Surrogate-model predictions

surrogate r²SCAN gives Pd migration by the interstitial mechanism in HfO2 [P21/c] (monoclinic, charge +2) a migration barrier of 3.72 eV.

ML-HSE predicts that I on C's site next to O on C's site in 4H-SiC [P63mc] (remark: shallow levels aren't counted) has a (3+/2+) charge transition level above the VBM of 1.67 eV.